A fitted model's guesses for materials that may not exist:

ML-r2SCAN meta-GGA gives amorphous Co87B9Nb4 (remark: a learned potential made the glass; the modulus is about 15% above a fully relaxed glass's) a Young's modulus (Y) of 162 GPa. ML-r2SCAN+rVV10 gives Y0.39Zr0.32Al0.29Ox glass (remark: a learned potential made the glass) a Young's modulus (Y) of 129 GPa. ML-r2SCAN+rVV10 predicts that amorphous C81H19 at 1.854 g/cm³ (remark: a learned potential made the glass) has a Young's modulus (Y) of 158 GPa. ML-r2SCAN+rVV10 gives amorphous Al₀.₁₉Te₀.₅₅Se₀.₂₆ (remark: a learned potential made the glass) a Young's modulus (Y) of 21.5 GPa.